Machine-learning estimates for materials that may not exist (not calculations).

[ML-r2SCAN+rVV10 shifted to the HSE06 gap] NpBr2F (Cmcm): E_onset (direct absorption, α = 1/μm) = 3.35 eV
[ML-r2SCAN+rVV10 shifted to the HSE06 gap] orthorhombic Y2ZnNiTe5 (Cmc21, No. 36): E_onset (direct absorption, α = 1/μm) = 1.06 eV
[ML-r2SCAN shifted to the HSE06 gap] tetragonal Ca3Nb3ZnSiRu3O20 (P42nm, No. 102): E_onset (direct absorption, α = 1/μm) = 1.66 eV
[ML-r2SCAN+rVV10 shifted to the HSE06 gap] monoclinic Na2NbO2S2 (C2/m, No. 12): E_onset (direct absorption, α = 1/μm) = 2.78 eV
[ML-r2SCAN shifted to the HSE06 gap] monoclinic Y4Er4O11 (Pm, No. 6): E_onset (direct absorption, α = 1/μm) = 1.94 eV
[ML-r2SCAN+U shifted to the HSE06 gap] monoclinic Fe3OBr5 (P21/m, No. 11): E_onset (direct absorption, α = 1/μm) = 2.14 eV
[ML-r2SCAN+U shifted to the HSE06 gap] triple perovskite Ba3CoNb2O9: E_onset (direct absorption, α = 1/μm) = 3.77 eV
[ML-r2SCAN+rVV10 shifted to the HSE06 gap] orthorhombic Ca(IO3)(OH) (Pnma, No. 62): E_onset (direct absorption, α = 1/μm) = 5.43 eV
[ML-r2SCAN shifted to the HSE06 gap] cubic pyrochlore Tm2Ge2O7: E_onset (direct absorption, α = 1/μm) = 5.77 eV
[ML-r2SCAN shifted to the HSE06 gap] tetragonal ZrSnF8 (P42/m, No. 84): E_onset (direct absorption, α = 1/μm) = 7.30 eV
[ML-r2SCAN+rVV10 shifted to the HSE06 gap] triclinic Mn15H12N2O4S (P-1, No. 2): E_onset (direct absorption, α = 1/μm) = 2.41 eV
[ML-r2SCAN shifted to the HSE06 gap] monoclinic La2YCeO8 (P2/m, No. 10): E_onset (direct absorption, α = 1/μm) = 2.79 eV
[ML-r2SCAN+rVV10 shifted to the HSE06 gap] triclinic LiPtCl4 (P-1, No. 2): E_onset (direct absorption, α = 1/μm) = 2.06 eV
[ML-r2SCAN shifted to the HSE06 gap] tetragonal Sc9U7Bi8O47 (I-4m2, No. 119): E_onset (direct absorption, α = 1/μm) = 3.21 eV
[ML-r2SCAN shifted to the HSE06 gap] Cs2H2Cl3F (Fmm2): E_onset (direct absorption, α = 1/μm) = 6.68 eV
[ML-r2SCAN+U shifted to the HSE06 gap] monoclinic Zr15CrO32 (C2/m, No. 12): E_onset (direct absorption, α = 1/μm) = 3.28 eV